Estimates, from a fitted model

ML-estimated formation enthalpy [eV atom⁻¹]:
Ni3Li, -0.08
HoInTeO6 (space group P-31c), -2.3
Ba3Si14, -0.25
WRb3O3N, -1.8
AgBClN (space group C2/c), -0.60
LiMgF3, -3.6
YBrO, -3.3
Hg9S8, -0.28
CeGa3TeCl10, -1.6
TaGe3W11, -0.03
Zn2MnO4, -1.9
Fe2Tl2Ta3I21, -0.53
ZrP3PbF15, -2.9
Cd4Fe3Hg2O9, -1.2
Al11Eu3, -0.33
BiSe0.23S0.77I, -0.39
NbKS2O9, -2.0
BaGeF4, -3.2
NiO3, -0.46
BaH, -0.47
La3As4 (space group R-3), -1.4
MnCdSe2, -0.76
Li2SrS2, -1.9
SbO, -1.2
Cu1.8O0.08S0.92, -0.27
PtSi2 (space group Pa-3), -0.44
GdMg0.06Co0.94O2.968, -2.6
Co2Y2Si3GeO13, -2.9
Zr0.92Ce0.08N0.56, -1.5
Sr3F8, -3.6
AuAgK2Br6 (space group I4/mmm), -1.0
InCl3, -1.4